Machine-learning estimates, not calculations

trigonal Ta₂C(101̄0) on top of hexagonal InN(101̄0) by surrogate r2SCAN+rVV10 (remark: this method failed a lab check: work of separation) -> work per unit area to separate the interface into two free surfaces 3.81 J/m2
Mg(0001) on NaTaO3(001) (orthorhombic perovskite structure) by surrogate r2SCAN+rVV10 (remark: this method failed a lab check: a work of adhesion's change between two substrates) -> reversible work per unit area to separate the interface into two free surfaces 0.84 J/m2
Fm-3m NaI(110) on P-43m Cu3VSe4(110) by surrogate r2SCAN+rVV10 -> work per unit area to separate the interface into two free surfaces 0.59 J/m2
Pm-3m YPt3(111) on P63/mmc MoSe2(0001) by surrogate r2SCAN+rVV10 (remark: this method failed a lab check: work of separation) -> work per unit area to separate the interface into two free surfaces 1.18 J/m2
TiN(001) on Zr-ended Zr2SnC(0001) (211 MAX structure) by surrogate r2SCAN+rVV10 (remark: this method has passed no lab check, and failed one on pairs that react) -> reversible work per unit area to separate the interface into two free surfaces 3.08 J/m2
P63/mmc Tc(10-11) on Pnma TcP3(100) by surrogate r2SCAN+rVV10 (remark: this method failed a lab check: work of separation) -> work per unit area to separate the interface into two free surfaces 4.12 J/m2
hexagonal NiSb(101̄0) on top of TiSi₂(111) [Fddd] by surrogate r2SCAN+rVV10 -> work per unit area to separate the interface into two free surfaces 1.71 J/m2
P4/mmm CoPt(100) on Cmcm YGe3(021) by surrogate r2SCAN+rVV10 -> work per unit area to separate the interface into two free surfaces 3.47 J/m2
cubic TiC(100) on top of L12 NbRh₃(110) by surrogate r2SCAN+rVV10 -> work per unit area to separate the interface into two free surfaces 3.26 J/m2
cubic InSb(110) on top of Nowotny–Juza LiZnP(110) by surrogate r2SCAN+rVV10 -> work per unit area to separate the interface into two free surfaces 0.53 J/m2
hexagonal WSe₂(0001) on top of cubic InP(111)A by surrogate r2SCAN+rVV10 -> work per unit area to separate the interface into two free surfaces 0.34 J/m2
orthorhombic Pt₃Ge₂(100) on top of rhombohedral LiPb(112̄0) by surrogate r2SCAN+rVV10 -> work per unit area to separate the interface into two free surfaces 2.16 J/m2
tetragonal TaRu(101) on top of trigonal Te(101̄0) by surrogate r2SCAN+rVV10 (remark: this method failed a lab check: work of separation) -> work per unit area to separate the interface into two free surfaces 2.82 J/m2
cubic CoGa(110) on top of cubic TiW(100) [bcc (100)] by surrogate r2SCAN+rVV10 -> work per unit area to separate the interface into two free surfaces 3.79 J/m2
tugarinovite-structured MoO₂(100) covered by Hf(0001) by surrogate r2SCAN+rVV10 (remark: this method has passed no lab check, and failed one on pairs that react) -> reversible work per unit area to separate the interface into two free surfaces 3.8 J/m2
molybdenum disilicide-structured MoSi₂(101) covered by Pb(001) by surrogate r2SCAN+rVV10 (remark: this method has passed no lab check, and failed one on pairs that react) -> reversible work per unit area to separate the interface into two free surfaces 1.43 J/m2